Machine-learning estimates, not calculations

ZrO2, As_int carrying total charge +1, monoclinic
functional: ML-r2SCAN
long-range migration barrier: 2.73 eV

wurtzite GaN, complex of the F_i defect and K occupying one Ga site at nearest-neighbour separation
functional: surrogate HSE06
binding energy (attraction positive) for K_Ga(-1) + F_i(-1) → K_Ga–F_i(-2): 0.82 eV

bulk 2H-WSe2, 1NN complex of an empty W lattice site with one Li atom in an interstitial position
functional: ML-estimated HSE06
remark: shallow levels aren't counted
transition level below conduction band (-1/-2): 0.57 eV

Hf0.5Zr0.5O2 in hafnia's polar orthorhombic form, with Hf and Zr in alternate (001) planes, Ta atom at an interstitial site with charge 0
functional: ML-estimated HSE06
activation energy for migration: 2.14 eV

litharge-type SnO, Ag atom occupying a Sn site paired with substitutional Al on the Sn sublattice
functional: ML-HSE06
remark: shallow levels aren't counted
+1/0 level relative to the VBM: 0.04 eV

rutile GeO2 [P42/mnm], Sc occupying one Ge site in the first coordination shell of a single Cd atom replacing Ge
functional: ML-HSE06
binding energy (positive if they attract) (Cd_Ge(0) + Sc_Ge(-1) → Cd_Ge–Sc_Ge(-1)): 0.46 eV

rutile TiO2, extra Cu atom between lattice sites directly beside the Mg_Ti substitutional defect
functional: estimated HSE06
remark: shallow levels aren't counted
+1/0 transition level relative to the CBM (downward): 2.99 eV

β-Si3N4 [P63/m], nearest-neighbor pair of Si substituting for N and a Ga atom occupying a Si site
functional: estimated HSE06
binding energy (positive if they attract) (Fermi level at the conduction band's bottom): -0.48 eV

tetragonal SrTiO3, Fe_Ti substitution paired with S replacing an O atom
functional: ML-predicted HSE06
energy gain upon Fe_Ti(-1) + S_O(0) → Fe_Ti–S_O(-1): 0.18 eV

HfO2, +2 state of the interstitial Se atom, polar orthorhombic
functional: estimated HSE06
rate-limiting migration barrier: 1.56 eV

α-Al2O3 [R-3c], complex of the F-on-O substitution and an extra Cu atom between lattice sites at nearest-neighbour separation
functional: ML-HSE06
remark: shallow levels aren't counted
thermodynamic +2/0 level above the valence band: 6.23 eV

zinc-blende InP, W_In-Li_i complex
functional: estimated HSE06
remark: shallow levels aren't counted
+2/+1 level relative to the VBM: 0.95 eV

crystalline InGaZnO4, with Ga and Zn ordered in rows, 1NN complex of Mn on the Zn sublattice with one N atom in place of a host O atom
functional: surrogate HSE06
binding energy (positive if they attract) (Mn_Zn(0) + N_O(+4) → Mn_Zn–N_O(+4)): 0.32 eV

zinc-blende GaP [F-43m], interstitial H next to interstitial O
functional: ML-HSE06
equilibrium binding energy at the conduction band's bottom: 0.33 eV

HfSiO4, Ga substituting O and migrating via a O vacancy in charge state +1, zircon-type
functional: ML-estimated r2SCAN
migration barrier: 3.06 eV

β-Ga2O3, W atom occupying a Ga site beside Be at a Ga site
functional: ML-HSE06
remark: shallow levels aren't counted
+1/0 level, VBM-referenced: 2.85 eV

CaF2 [Fm-3m], migration of interstitial beryllium, fluorite-type, charge +2
functional: ML-predicted r2SCAN
kinetic barrier to long-range diffusion: 0.95 eV

GaSb [F-43m], migration of interstitial phosphorus, zinc-blende, charge -1
functional: ML-estimated r2SCAN
migration enthalpy: 0.82 eV

cuprite Cu2O, interstitial Li as a nearest neighbour of the Li interstitial
functional: ML-estimated HSE06
binding energy, neutral complex from neutral partners: -0.92 eV

Si2N2O [Cmc21], interstitially diffusing As with charge +3, orthorhombic
functional: estimated r2SCAN
activation energy for migration: 1 eV

wurtzite ZnO [P63mc], Al on Zn's site next to Nb on Zn's site
functional: ML-estimated HSE06
binding energy (attraction positive) for Al_Zn(+1) + Nb_Zn(+3) → Al_Zn–Nb_Zn(+4): -1.25 eV

GaAs [F-43m], vanadium migration by the interstitial mechanism, zinc-blende, charge +1
functional: estimated DFT-HSE06
migration barrier: 1.06 eV

bixbyite Y2O3, gallium at an yttrium site paired with an iron interstitial
functional: ML-HSE06
neutral complex dissociation energy: 0.65 eV

low quartz (SiO2), C on the O sublattice with Sb substituting for Si as its nearest neighbour
functional: estimated HSE06
binding energy of the +3 complex: -0.22 eV